ML-DFT-r2SCAN predicts that Cr<sub>6</sub>AuZnN<sub>2</sub> [Fm-3m] has a K of 157 GPa.
ML-r2SCAN+rVV10 predicts that amorphous B63H33Si4 at 1.976 g/cm³ (remark: a learned potential made the glass; the potential biases the coordination) has a CN_avg of 6.0.
ML-DFT-r2SCAN predicts that Ta<sub>4</sub>Al<sub>3</sub>Si [Pmm2] has an imaginary part of the interband dielectric function at 5 eV of 11.0.
ML-DFT-HSE06 gives Ba2Tm2Sn8S13 [Cm] (remark: 4f moments left out) a net spin moment of 0.000 μB per atom.